compound; space group; method; remark; estimated band gap [eV]
Mg3WO6; Pa-3; ML-r2SCAN; -; 3.77
CTe2; I-42d, no. 122; ML-PBEsol; -; 0.00
RhCu2Zn3; Cmmm; ML-r2SCAN; -; 0.00
Y8In3Ag15Pd10; P3m1, no. 156; ML-r2SCAN; -; 0.00
Mg4In4Fe2Os; C2/m, no. 12; ML-r2SCAN; -; 0.00
S3AuN; Pm-3m, no. 221; ML-r2SCAN; -; 0.00
monoclinic NdAl3(BO3)4; C2/c, no. 15; ML-r2SCAN+U+rVV10; 4f levels left out; 5.82
Cu3Pd5; Cmmm; ML-r2SCAN; -; 0.00